{"formula": "AuAl2(111)/WSi2N4 monolayer contact", "xc": "ML-r2SCAN+rVV10", "rigid work of separation [J/m^2]": 0.3}
{"formula": "Ta2Se/HfSe2 monolayer contact", "xc": "ML-r2SCAN+rVV10", "rigid work of separation [J/m^2]": 0.4}
{"formula": "Ni(111)/WSe2 monolayer contact", "xc": "ML-r2SCAN+rVV10", "rigid work of separation [J/m^2]": 1.1}
{"formula": "NbS2/SnSe monolayer contact", "xc": "ML-r2SCAN+rVV10", "rigid work of separation [J/m^2]": 0.5}
{"formula": "NbS2/TiS3 monolayer contact", "xc": "ML-r2SCAN+rVV10", "rigid work of separation [J/m^2]": 0.3}
{"formula": "V(110)/MoSSe monolayer (Se side down) contact", "xc": "ML-r2SCAN+rVV10", "rigid work of separation [J/m^2]": 1.8}
{"formula": "Os(10-10)/Bi2Se3 monolayer contact", "xc": "ML-r2SCAN+rVV10", "rigid work of separation [J/m^2]": 4.2}
{"formula": "Ru(0001)/Bi2Te3 monolayer contact", "xc": "ML-r2SCAN+rVV10", "rigid work of separation [J/m^2]": 1.9}
{"formula": "Al(111)/TiS3 monolayer contact", "xc": "ML-r2SCAN+rVV10", "rigid work of separation [J/m^2]": 1.4}
{"formula": "ZrC(100)/GaSe monolayer contact", "xc": "ML-r2SCAN+rVV10", "rigid work of separation [J/m^2]": 0.5}
{"formula": "Ti(10-11)/GaTe monolayer contact", "xc": "ML-r2SCAN+rVV10", "rigid work of separation [J/m^2]": 3.2}
{"formula": "monolayer GaSe on TiC(100)", "xc": "ML-r2SCAN+rVV10", "rigid work of separation [J/m^2]": 0.4}
{"formula": "Cr(110)/InSe monolayer contact", "xc": "ML-r2SCAN+rVV10", "rigid work of separation [J/m^2]": 4.0}
{"formula": "VN(100)/SnSe2 monolayer contact", "xc": "ML-r2SCAN+rVV10", "rigid work of separation [J/m^2]": 0.9}
{"formula": "monolayer WSe2 on W(100)", "xc": "ML-r2SCAN+rVV10", "rigid work of separation [J/m^2]": 1.6}
{"formula": "TaS2/SnS monolayer contact", "xc": "ML-r2SCAN+rVV10", "rigid work of separation [J/m^2]": 0.4}
{"formula": "PtTe/Sb2Te3 monolayer contact", "xc": "ML-r2SCAN+rVV10", "rigid work of separation [J/m^2]": 0.3}
{"formula": "monolayer PdS2 on AuAl2(111)", "xc": "ML-r2SCAN+rVV10", "rigid work of separation [J/m^2]": 1.4}
{"formula": "Cr(100)/PtS2 monolayer contact", "xc": "ML-r2SCAN+rVV10", "rigid work of separation [J/m^2]": 5.2}
{"formula": "HfTe2/GeS monolayer contact", "xc": "ML-r2SCAN+rVV10", "rigid work of separation [J/m^2]": 0.3}
{"formula": "Zn(10-10)/Sb2Te3 monolayer contact", "xc": "ML-r2SCAN+rVV10", "rigid work of separation [J/m^2]": 0.4}
{"formula": "Co(0001)/PdSe2 monolayer contact", "xc": "ML-r2SCAN+rVV10", "rigid work of separation [J/m^2]": 3.0}
{"formula": "monolayer MoSSe (S side down) on Ti2CCl2", "xc": "ML-r2SCAN+rVV10", "rigid work of separation [J/m^2]": 0.3}
{"formula": "monolayer MoSi2N4 on CuZn(110)", "xc": "ML-r2SCAN+rVV10", "rigid work of separation [J/m^2]": 0.4}